crystal  symmetry  functional  result
monoclinic Pb3I2O6Br4  C2/c, monoclinic  ML-r2SCAN + SOC  VB spin splitting 0.00 meV
Pd4Sb2F  I4/mmm  ML-r2SCAN  real part of the dielectric constant at a wavelength of 633 nm -4.7